# Output of a DFT surrogate for real and hypothetical materials (not calculations)

| Crystal | Space group | Method | Cohesive energy [eV/atom] |
|---|---|---|---|
| Ga5Mg6Ba3 | Immm, orthorhombic | ML-r2SCAN | 2.47 |
| C14H19BO4 | P-1, triclinic | ML-r²SCAN+rVV10 | 4.84 |
| GaScTe3 | P61, hexagonal | ML-r2SCAN | 3.62 |
| InMnU2S2 | C2/m, monoclinic | ML-r2SCAN | 4.80 |
| Li2ReCl2F4 | C2/m | ML-r²SCAN+rVV10 | 4.25 |
| Ir15Os3W14 | P21/m, monoclinic | ML-r2SCAN | 7.81 |
| CoTl9Hf2La15 | P63/mmc, hexagonal | ML-r2SCAN | 3.92 |
| Pb2V2ZrThC2 | Pm, monoclinic | ML-r2SCAN | 5.72 |
| Pd2AgAu2 | Cmmm | ML-r2SCAN | 3.66 |
| Sn6Pd4RhLi5 | F-43m, cubic | ML-r²SCAN+rVV10 | 3.81 |
| Y3ZnAl3Sn2 | P-62m | ML-r2SCAN | 4.02 |
| TiY2SrS6 | C2/c, monoclinic | ML-r2SCAN | 5.33 |
| LiSn2N3 | Imm2 | ML-r2SCAN | 3.89 |
| GaFe5Zr2B2 | Pbam, orthorhombic | ML-r2SCAN | 5.27 |
| C16H24Br2N4O2Se2 | P-1, triclinic | ML-r²SCAN+rVV10 | 4.44 |
| SnTb7O4N4 | R-3m, rhombohedral | ML-r2SCAN | 6.58 |
| Na3RhGa3Ge2 | P-62m | ML-r2SCAN | 3.02 |
| ReCuSb3 | P21/c, monoclinic | ML-r2SCAN | 3.73 |
| Ba2LaAg3O7 | Pmmm | ML-r2SCAN | 4.65 |
| Ta2LaTe4 | Pm, monoclinic | ML-r²SCAN+rVV10 | 5.27 |
| Ti4Se3As | P-6m2, hexagonal | ML-r2SCAN | 4.91 |
| Ta4Zn3P2Pd13 | P-6m2, hexagonal | ML-r2SCAN | 4.82 |
| SrZrNSF | Amm2 | ML-r2SCAN | 5.83 |
| C10H22MgN4O16P4 | P-1, triclinic | ML-r²SCAN+rVV10 | 4.70 |
| La2Ba2Se5 | P-1, triclinic | ML-r2SCAN | 5.07 |
| PaAlBr8 | Pm, monoclinic | ML-r2SCAN | 3.48 |
| LaYAs2O8 | I-4, tetragonal | ML-r2SCAN | 5.64 |
| Bi4Ni3Rh2 | Pmmn, orthorhombic | ML-r²SCAN+rVV10 | 4.06 |
| CuIrGd | Pnma, orthorhombic | ML-r2SCAN | 5.55 |
| BaCd2Zn2Se4S | P-4m2 | ML-r²SCAN+rVV10 | 3.28 |
| Cu2Mn2SNF9 | Cc, monoclinic | ML-r²SCAN+rVV10 | 4.04 |
| In4Y9C8 | Pnma, orthorhombic | ML-r2SCAN | 5.77 |